Compound, Space group, System, Theory, Ionization energy [eV]
SrAl2ThO6, Fm-3m, (331) surface, ML-r2SCAN, 6.2
triclinic C16H20N8O8Zn(001) slab, P-1, -, ML-r2SCAN, 6.1